# Learned estimates of DFT results (not first-principles results)

* Pr<sub>6</sub>SiN<sub>4</sub> (Cmcm, No. 63): ML-r2SCAN+rVV10 formation energy from the elements -1.28 eV/atom
* Pd<sub>3</sub>GeO<sub>8</sub> (P2/m, No. 10), temperature: 300: ML-DFT-r2SCAN isotopically pure average lattice thermal conductivity at 300 K (r2SCAN, BTE) 45 W m-1 K-1
* a-ZnAlTiO<sub>x</sub> (Zn:Al:Ti = 52:40:8): ML-r2SCAN+rVV10 (remark: a learned potential made the glass) per-atom formation energy -2.47 eV/atom
* Zr<sub>9</sub>Cr<sub>4</sub>B (P6<sub>3</sub>/mmc, No. 194): ML-DFT-r2SCAN bulk modulus K 94 GPa
* BaSr<sub>2</sub>Hf<sub>2</sub>O<sub>7</sub> (I4/mmm, No. 139): ML-DFT-r2SCAN estimated E<sub>g</sub> 4.26 eV
* Ta6O (P-1), (-112) surface: ML-DFT-r2SCAN surface energy γ 2.42 J m⁻²
* Ti<sub>24</sub>Ge<sub>15</sub>Sb (Imm2, No. 44): ML-DFT-r2SCAN formation energy from the elements -0.73 eV/atom
* Zr<sub>4</sub>TaAlRe<sub>4</sub>Bi<sub>5</sub> (Pma2, No. 28), (100) facet: ML-DFT-PBEsol surface energy γ 1.03 J m⁻²
* GeAsSe in bilayer form: ML-r2SCAN+rVV10 (remark: this method failed a lab check) W<sub>sep</sub> 0.272 J m⁻²
* MnCo5N2 (Cmmm): ML-DFT-r2SCAN shear elastic modulus 91 GPa
* NaCuO (I4/mmm, No. 139), (110) facet: ML-DFT-r2SCAN ionisation energy 3.44 eV
* CrSi<sub>3</sub> (Fmmm, No. 69), (110) facet: ML-DFT-r2SCAN surface energy γ 1.55 J m⁻²
* Zr<sub>5</sub>Ge<sub>3</sub>/AlP (001): ML-r2SCAN with HSE06 band edges (remark: this method failed a lab check) n-type Schottky barrier height 0.50 eV
* CuBa<sub>5</sub>S<sub>8</sub> (P-42m, No. 111): ML-DFT-r2SCAN shear elastic modulus 20.3 GPa
* SrCl<sub>2</sub> (111) on top of VFeSb (110): ML-r2SCAN+rVV10 with HSE06 band edges hole barrier from SrCl<sub>2</sub> into VFeSb -3.83 eV
* V<sub>3</sub>B<sub>4</sub> (001)/Ga<sub>2</sub>Te<sub>5</sub> (101) interface: ML-r2SCAN+rVV10 (remark: this method failed a lab check) ideal work of separation 2.85 J m⁻²
* Ir (Fm-3m), dilute Sn solute: ML-DFT-r2SCAN E<sub>sol</sub> relative to the pure solute element 0.57 eV
* NaBi<sub>3</sub>S<sub>5</sub> (P6mm, No. 183): ML-r2SCAN+rVV10 (remark: without LO-TO splitting) highest-frequency Γ mode without LO–TO splitting 292 1/cm
* monolayer MoSi<sub>2</sub>N<sub>4</sub> contacted by PtTe: ML-r2SCAN+rVV10 with HSE06 band edges (remark: this method failed a lab check) n-type Schottky barrier height 1.08 eV
* IrSi<sub>3</sub>As<sub>3</sub> (Cmc2<sub>1</sub>, No. 36): ML-DFT-r2SCAN effective mass of electrons 0.40 m_0
* Mn<sub>2</sub>Ni<sub>5</sub>Si (Pbam, No. 55): ML-DFT-r2SCAN formation energy from the elements -0.35 eV/atom
* GeS<sub>2</sub> (I-42d, No. 122), (110) facet: ML-r2SCAN+rVV10 ionisation energy 6.37 eV
* Fe–Ta–B metallic glass (62 at.% Fe, 19 at.% Ta and 19 at.% B): ML-DFT-r2SCAN (remark: a learned potential made the glass) density ρ 10.10 g cm⁻³
* amorphous Si64C20H8N8 at 2.263 g/cm³: ML-r2SCAN+rVV10 (remark: a learned potential made the glass) per-atom formation energy 0.11 eV/atom
* HfAs2 (Pnma), (012) surface: ML-DFT-r2SCAN WF 4.56 eV
* Zr<sub>7</sub>Cu<sub>3</sub>N<sub>2</sub> (Cmmm, No. 65), neutral V<sub>Cu</sub>, Cu-rich limit: ML-DFT-PBEsol defect formation energy 1.72 eV
* K4Hg2PoSe (R-3m): ML-r2SCAN and r2SCAN+rVV10 static dielectric constant κ 9.8
* InP/In<sub>0.3125</sub>Ga<sub>0.6875</sub>As<sub>0.75</sub>Sb<sub>0.25</sub> heterojunction on InP(001): ML-HSE06 + spin-orbit coupling (remark: this method failed a lab check) electron barrier from InP into In<sub>0.3125</sub>Ga<sub>0.6875</sub>As<sub>0.75</sub>Sb<sub>0.25</sub> -0.18 eV
* ZnSeF<sub>6</sub> (R-3, No. 148): ML-DD-r2SCANH with spin-orbit coupling estimated E<sub>g</sub> 7.25 eV
* KCaP (P4/nmm, No. 129): ML-DD-RSH-CAM with spin-orbit coupling estimated E<sub>g</sub> 3.04 eV
* Mg<sub>2</sub>Zn<sub>3</sub>SeTe<sub>4</sub> (I-4m2, No. 119), V<sub>Mg</sub>: ML-DD-RSH-CAM (remark: further charges may be stable) E(0/-) - E<sub>VBM</sub> 0.88 eV
* ErMoO<sub>4</sub>I (C2/m, No. 12), O<sub>I</sub>: ML-DFT-HSE06 (remark: further charges may be stable; 4f levels left out) E(0/-) - E<sub>VBM</sub> 1.05 eV